Approximate values from a learned model for known or invented materials.

BePdCo (P4/mmm, no. 123) / ML-r2SCAN / bulk modulus K 187 GPa
Nb2Y2C3 (C2/m, no. 12) / ML-r2SCAN / bulk modulus K 151 GPa
Rb3MgH5 (P4/mbm) / ML-r2SCAN / bulk modulus K 16.0 GPa
RhCa2Si (R3m, no. 160) / ML-r²SCAN+rVV10 / bulk modulus K 35.1 GPa